Machine-learning estimates, not calculations

formula	theory	remark	result
P4/mcc TaTe4(100) on Fm-3m ZrN(100)	ML-predicted r2SCAN+rVV10	-	ideal work of separation (W<sub>sep</sub>) 1 J/m2
orthorhombic AgCuS (010) with an antiperovskite Ti<sub>3</sub>AlN (100) overlayer	ML-predicted r2SCAN+rVV10	this method failed a lab check: work of separation	ideal work of separation (W<sub>sep</sub>) 2.6 J/m2
orthorhombic perovskite NaMgF<sub>3</sub> (101) with a fcc Pd (100) overlayer	ML-predicted r2SCAN+rVV10	this method failed a lab check: work of separation	ideal work of separation (W<sub>sep</sub>) 0.7 J/m2
P-31c Ti3O(10-10) on I4/mmm HfH2(112)	ML-predicted r2SCAN+rVV10	-	ideal work of separation (W<sub>sep</sub>) 3 J/m2
Ca(001) on Ta-ended Ta2N(0001) (ε-Fe2N structure)	ML-predicted r2SCAN+rVV10	this method has passed no lab check, and failed one on pairs that react	separation work 2.3 J/m2
R-3m RbLaSe2(0001) on R-3m NaYS2(0001)	ML-predicted r2SCAN+rVV10	-	ideal work of separation (W<sub>sep</sub>) 0.8 J/m2
tetragonal K<sub>2</sub>UO<sub>4</sub> (001) with a tetragonal Ba<sub>2</sub>Nb<sub>5</sub>O<sub>9</sub> (001) overlayer	ML-predicted r2SCAN+rVV10	this method failed a lab check: work of separation	ideal work of separation (W<sub>sep</sub>) 2 J/m2
orthorhombic P (010) with a hexagonal LaZn<sub>5</sub> (10-10) overlayer	ML-predicted r2SCAN+rVV10	this method failed a lab check: work of separation	ideal work of separation (W<sub>sep</sub>) 1.4 J/m2